Learned estimates of DFT results for materials that may not exist (not calculations)

Within ML-DFT-HSE06, Ba7I2F12 (P-3m1) is found to have a predicted band gap of 5.2 eV.
Within ML-DFT-HSE06, YBiSc2(BO3)4 (P1) is found to have a predicted band gap of 5.5 eV.
K2CuWO2(PO4)2 (P4_12_12) was studied in ML-DFT-HSE06, where its predicted band gap equals 3.8 eV.
Within ML-DFT-HSE06, CaYGaVO6 (Pc) is found to have a predicted band gap of 2.8 eV.
Ca3Mg5F22 (Pmma) was studied in ML-DFT-HSE06, where its predicted band gap equals 2.7 eV.
Within ML-DFT-HSE06, Y3LuO6 (R-3) is found to have a predicted band gap of 5.9 eV.
Within ML-DFT-HSE06, CrCo5F12 (Cmmm) is found to have a predicted band gap of 3.3 eV.
K2ZrV2Te8 (Ibam) was studied in ML-DFT-HSE06, where its predicted band gap equals 0.7 eV.